ML-r2SCAN predicts that hexagonal ZrTi2B6 (space group P6/mmm, #191) has a universal anisotropic index of 0.129.
ML-r2SCAN gives GaNbWO6 (space group P-421m) a universal anisotropic index of 1.13.
ML-r2SCAN+U predicts that hollandite-type KCr4O8 has a universal anisotropic index of 2.30.
ML-r2SCAN+rVV10 gives rhombohedral BaTiBi2 (space group R-3m, #166) a universal anisotropic index of 2.36.
ML-r2SCAN+U predicts that monoclinic Ba8ReSi4Tc3O24 (space group P21/c, #14) has a universal anisotropic index of 0.183.
ML-r2SCAN gives tetragonal Ca2YPt7P3 (space group I-4m2, #119) a universal anisotropic index of 0.147.
ML-r2SCAN gives orthorhombic Zr4VSi2C2 (space group Aea2, #41) a universal anisotropic index of 0.30.
ML-r2SCAN gives orthorhombic CaRh2P (space group Cmcm, #63) a universal anisotropic index of 0.35.
ML-r2SCAN gives orthorhombic Ti3Si5 (space group Fdd2, #43) a universal anisotropic index of 0.129.
ML-r2SCAN predicts that tetragonal Si2Cu4GaAl (space group P4/mmm, #123) has a universal anisotropic index of 5.2.
ML-r2SCAN gives orthorhombic Ca2MgIr (space group Amm2, #38) a universal anisotropic index of 0.60.
ML-r2SCAN predicts that cubic Hf2ScNi11B3 (space group F-43m, #216) has a universal anisotropic index of 0.057.
ML-r2SCAN gives orthorhombic Y4AgO3 (space group Cmmm, #65) a universal anisotropic index of 0.64.
ML-r2SCAN gives KPO3 (space group P-1) a universal anisotropic index of 1.77.
ML-r2SCAN predicts that orthorhombic Y3HfP4 (space group Cmmm, #65) has a universal anisotropic index of 0.43.
ML-r2SCAN predicts that orthorhombic Sc5In6 (space group Immm, #71) has a universal anisotropic index of 2.79.